Values estimated by a neural network for possibly hypothetical materials (not first-principles results)

We ran ML-HSE06+SOC on the junction between Sn$_{0.125}$Ge$_{0.875}$ and Ga$_{0.875}$In$_{0.125}$As, strained to Ge (110) (remark: this method failed a lab check) and found that its VBO (Ge$_{0.875}$Sn$_{0.125}$ relative to In$_{0.125}$Ga$_{0.875}$As) is 0.8 eV.
When the junction between Cd$_{0.4375}$Zn$_{0.5625}$S and Al$_{0.25}$Ga$_{0.75}$As$_{0.3125}$P$_{0.6875}$, strained to In$_{0.125}$Ga$_{0.875}$As (001) is calculated with ML-HSE06+SOC (remark: this method failed a lab check), the VBO (Zn$_{0.5625}$Cd$_{0.4375}$S relative to Al$_{0.25}$Ga$_{0.75}$As$_{0.3125}$P$_{0.6875}$) is -1.2 eV.
We ran ML-HSE06+SOC on the junction between Mg$_{0.5625}$Zn$_{0.4375}$Se and Mg$_{0.875}$Zn$_{0.125}$Se, strained to GaAs (110) (remark: this method failed a lab check) and found that its VBO (Zn$_{0.4375}$Mg$_{0.5625}$Se relative to Zn$_{0.125}$Mg$_{0.875}$Se) is 0.2 eV.
We ran ML-HSE06+SOC on the junction between Ga$_{0.5}$In$_{0.5}$P and ZnSe$_{0.75}$S$_{0.25}$, strained to GaAs (001) (remark: this method failed a lab check) and found that its VBO (In$_{0.5}$Ga$_{0.5}$P relative to ZnS$_{0.25}$Se$_{0.75}$) is 0.5 eV.
We ran ML-HSE06+SOC on the junction between AlSb$_{0.625}$P$_{0.375}$ and In$_{0.125}$Al$_{0.875}$As$_{0.625}$Sb$_{0.375}$, strained to GaSb (001) (remark: this method failed a lab check) and found that its VBO (AlP$_{0.375}$Sb$_{0.625}$ relative to In$_{0.125}$Al$_{0.875}$As$_{0.625}$Sb$_{0.375}$) is 0.0 eV.
We ran ML-HSE06+SOC on the junction between Ga$_{0.5625}$In$_{0.4375}$As and InSb$_{0.3125}$P$_{0.6875}$, strained to InP (001) (remark: this method failed a lab check) and found that its VBO (In$_{0.4375}$Ga$_{0.5625}$As relative to InP$_{0.6875}$Sb$_{0.3125}$) is -0.3 eV.
When the junction between Cd$_{0.8125}$Hg$_{0.1875}$Te and Mg$_{0.75}$Cd$_{0.25}$Te, strained to Cd$_{0.5}$Mg$_{0.5}$Te (001) is calculated with ML-HSE06+SOC (remark: this method failed a lab check), the VBO (Hg$_{0.1875}$Cd$_{0.8125}$Te relative to Cd$_{0.25}$Mg$_{0.75}$Te) is 0.6 eV.
We ran ML-HSE06+SOC on the junction between GaP$_{0.25}$As$_{0.75}$ and InAs, strained to InP (001) (remark: this method failed a lab check) and found that its VBO (GaAs$_{0.75}$P$_{0.25}$ relative to InAs) is 0.0 eV.
We ran ML-HSE06+SOC on the junction between Zn$_{0.1875}$Cd$_{0.8125}$S$_{0.625}$Se$_{0.375}$ and Zn$_{0.6875}$Cd$_{0.3125}$S$_{0.8125}$Se$_{0.1875}$, strained to GaAs$_{0.75}$Sb$_{0.25}$ (001) (remark: this method failed a lab check) and found that its VBO (Zn$_{0.1875}$Cd$_{0.8125}$S$_{0.625}$Se$_{0.375}$ relative to Zn$_{0.6875}$Cd$_{0.3125}$S$_{0.8125}$Se$_{0.1875}$) is 0.0 eV.
We ran ML-HSE06+SOC on the junction between Ga$_{0.875}$In$_{0.125}$As and In$_{0.0625}$Al$_{0.25}$Ga$_{0.6875}$As, strained to GaAs$_{0.25}$P$_{0.75}$ (001) (remark: this method failed a lab check) and found that its VBO (In$_{0.125}$Ga$_{0.875}$As relative to In$_{0.0625}$Al$_{0.25}$Ga$_{0.6875}$As) is 0.2 eV.
We ran ML-HSE06+SOC on the junction between Ga$_{0.375}$Al$_{0.625}$Sb and Ga$_{0.1875}$In$_{0.8125}$As, strained to In$_{0.625}$Ga$_{0.375}$Sb (001) (remark: this method failed a lab check) and found that its VBO (Al$_{0.625}$Ga$_{0.375}$Sb relative to In$_{0.8125}$Ga$_{0.1875}$As) is 0.1 eV.
We ran ML-HSE06+SOC on the junction between Ga$_{0.0625}$In$_{0.9375}$As and Al$_{0.9375}$In$_{0.0625}$Sb, strained to InAs (001) (remark: this method failed a lab check) and found that its VBO (In$_{0.9375}$Ga$_{0.0625}$As relative to In$_{0.0625}$Al$_{0.9375}$Sb) is -0.3 eV.